Estimated by a model fitted to DFT

crystal; symmetry; case; functional; result
HfZrO4; Pc; 1NN complex of a single Ga atom replacing Hf with one K atom in place of a host Hf atom, an ordered alloy; estimated HSE06; binding energy of the -2 complex 1.09 eV
molybdenite (MoS2); P63/mmc; complex of one Sb atom in place of a host Mo atom and one P atom in place of a host S atom at nearest-neighbour separation; estimated HSE06; binding energy for P_S(-1) + Sb_Mo(-1) + 2 h⁺ → P_S–Sb_Mo(0) 0.15 eV
3C-SiC; F-43m; Ge on C's site next to Zn on Si's site; ML-estimated HSE06; binding energy (positive if they attract) (Ge_C(0) + Zn_Si(-1) → Ge_C–Zn_Si(-1)) 0.92 eV
silicon; -; Na interstitial paired with a single N interstitial at nearest-neighbour distance; estimated HSE06; binding energy (positive if they attract) (between neutral defects) 1.48 eV
rutile SnO2; P42/mnm; nearest-neighbor pair of antimony replacing a tin atom and a Mo_Sn substitution; ML-HSE06; energy gain upon Mo_Sn(0) + Sb_Sn(+1) → Mo_Sn–Sb_Sn(+1) 0.05 eV
monoclinic HfO2; P21/c; B_Hf substitutional defect next to a single O vacancy; ML-estimated HSE06; binding energy (attraction positive) for B_Hf(-1) + v_O(+2) → B_Hf–v_O(+1) 1.83 eV
bixbyite Y2O3; -; substitutional Be on the Y site immediately neighbouring the Zn-on-Y substitution; ML-estimated HSE06; charge-conserving binding energy for Be_Y(-1) + Zn_Y(-3) → Be_Y–Zn_Y(-4) -0.23 eV
zircon-type HfSiO4; -; Fe substituting for Hf immediately neighbouring Ti on the Si sublattice; estimated HSE06; binding energy of the complex formed via Fe_Hf(-1) + Ti_Si(0) → Fe_Hf–Ti_Si(-1) 0.32 eV
wurtzite AlN; P63mc; Sc at a site normally held by Al and a single Lu atom replacing Al on neighbouring sites; ML-HSE06; binding energy (positive if they attract) (Lu_Al(+1) + Sc_Al(0) → Lu_Al–Sc_Al(+1)) 0.01 eV
m-ZrO2; -; Fe_Zr-V_Zr complex; ML-HSE06; pair binding energy (Fe_Zr(-1) + v_Zr(-4) → Fe_Zr–v_Zr(-5)) -0.47 eV
SiGe, ordered as zinc blende (the real alloy is random); -; Sn on Ge's site next to a vacancy of Ge; estimated HSE06; binding energy (positive if they attract) (Sn_Ge(0) + v_Ge(-2) → Sn_Ge–v_Ge(-2)) 0.53 eV
wurtzite GaN; -; one Fe atom in place of a host Ga atom immediately neighbouring an extra K atom between lattice sites; ML-predicted HSE06; stabilization energy of the pair in Fe_Ga(0) + K_i(+1) → Fe_Ga–K_i(+1) 0.11 eV